According to ML-r²SCAN with HSE06 band edges, Ir₂Si on top of H-terminated diamond(110) (remark: this method failed a lab check) has an electron injection barrier of 4.9 eV.
At the ML-r²SCAN+rVV10 level, bilayer ThTe3 (remark: this method failed a lab check) shows an energy per unit area required to separate the layers of 0.29 J m⁻².
According to ML-r²SCAN+rVV10 with HSE06 band edges, P63mc GaN(10-10) on P4/nmm BaZrN2(001) has a VBO (film − the substrate) of -0.5 eV.
At the ML-HSE06 + SOC level, the junction between GaSb and In₀.₁₈₇₅Ga₀.₈₁₂₅P₀.₁₂₅Sb₀.₈₇₅, (001) orientation, at the in-plane lattice constant of GaSb (remark: this method failed a lab check) shows a CBO (second layer − the first layer) of -0.2 eV.
At the ML-r²SCAN+rVV10 level, Cu₂HfIn [P6₃/mmc] shows a compression modulus of 139 GPa.
According to ML-DFT (r2SCAN), Li6MgAl2 [Pnnm] has an ω_p of 4.9 eV.
According to ML-r²SCAN+rVV10 with HSE06 band edges, Im-3m Cr(100) on Immm Na2PtO2(001) (remark: this method failed a lab check) has an electron injection barrier of 0.9 eV.
At the ML-DFT (r2SCAN) level, amorphous titanium aluminum oxide (Ti₀.₈₄Al₀.₁₆O₁.₉₂) (remark: a learned potential made the glass) shows an ε(0) of 27.
According to ML-hybrid DFT (HSE06), Mn₂CuTeSe₂ [Ibam] has a predicted energy band gap of 1.6 eV.
At the ML-DFT (r2SCAN) level, the (110) facet of LaAg₆Al₃ [P2₁/m] shows a surface energy per unit area of 1.0 J m⁻².
At the ML-r²SCAN+rVV10 level, BeAl₂SnN₄ [I4̄2m] (temperature: 300) shows a r2SCAN-BTE orientationally averaged lattice thermal conductivity at room temperature in the isotopically pure limit of 59 W/m-K.
According to ML-r²SCAN with HSE06 band edges, a gallium vacancy (V_Ga) in SrGa₂S₄ [P2₁/c] (remark: further charges may be stable) has a (0/-1) charge transition level above the VBM of 1.3 eV.
At the ML-DFT (r2SCAN) level, the (111) surface of Ni17Ga8 [Fm-3m] shows a WF of 4.7 eV.
At the ML-DFT (r2SCAN) level, Ni₃Sn₄ on top of Si(110), with Te segregation shows a γ_int of 0.8 J m⁻².
At the ML-r²SCAN+rVV10 level, the (111) facet of Tl₂PdCl₄ [P4/mmm] (from the bulk band edges) shows an ionization potential (IP) of 6.0 eV.
At the ML-r²SCAN+rVV10 level, the (001) surface of PdSeS [P21/c] shows an ionization potential (IP) of 5.1 eV.
At the ML-r²SCAN+rVV10 level, YPO₄(100) on an AuSn(101̄1) substrate (remark: this method failed a lab check) shows a work per unit area to separate the interface into two free surfaces of 0.7 J m⁻².
According to ML-DFT (r2SCAN), SnY₂FeS₅ [I4₁/amd] has a compression modulus of 62 GPa.
According to ML-DFT (r2SCAN), Zr₇ScC₇N [Pmma] has an α_V/3 at room temperature of 6 10⁻⁶/K.
According to ML-r²SCAN+rVV10, amorphous Ge-Se-Bi (22 at.% Se and 16 at.% Bi, balance Ge) (remark: a learned potential made the glass) has an elastic modulus (E) of 48 GPa.
At the ML-r²SCAN+rVV10 level, Ni(111) bonded to Zr-terminated orthorhombic perovskite-structured CaZrO₃(010) (remark: this method failed a lab check) shows a reversible work per unit area to separate the interface into two free surfaces of 1.6 J m⁻².
According to ML-DFT (r2SCAN), SrNb6O16 [Amm2] has an electron effective mass m* of 0.8 m0.
At the ML-DFT (r2SCAN) level, YRuGeSi [P21/m] shows a predicted energy band gap of 0.0 eV.
According to ML-r²SCAN+rVV10 with HSE06 band edges, Gd₃NbO₇(010) on top of BeO(112̄0) (remark: 4f levels left out) has a VBO (film − the substrate) of 1.9 eV.